Approximate values from a learned model for materials that may not exist.

O₁₂Ru₂W₃ [Cmm2], (010) slab by ML-r²SCAN -> workfunction 5.94 eV
Co₄InSc [F4̄3m], (311) slab by ML-r²SCAN -> workfunction 3.99 eV
BaCa₂Mg₆Sr₁₈ [P4mm], (103) slab by ML-r²SCAN -> workfunction 2.75 eV
InMg₂Pt₂ [P6̄2m], (101̄0) slab by ML-r²SCAN -> workfunction 4.00 eV